Estimated by a model fitted to DFT

estimated r2SCAN+rVV10 predicts that a Fm-3m HfC(100)/P-3m1 HfSe2(0001) stack (remark: this method failed a lab check: work of separation) has a work of separation per unit area of 0.66 J m-2.